rhombohedral Ca2CdAs2 [No. 146] / ML-r2SCAN / static dielectric constant: 18.0
GeO2(100) (rutile structure)/Au(111) interface / ML-r2SCAN+rVV10 (remark: this method failed a lab check) / interfacial work of separation: 0.44 J m⁻²
tetragonal Mn5Sc2S8 [No. 119] / ML-r2SCAN / bulk elastic modulus: 50.0 GPa
amorphous SiO2–HfO2 dielectric stack whose Al–Sm–O interlayer contains 3.6×10¹⁴ cations per square centimetre (50% Al and 50% Sm) / ML-r2SCAN (remark: a learned potential made the glass; this method failed a lab check; the HfO2 is largely crystalline) / shift in threshold voltage: -0.253 V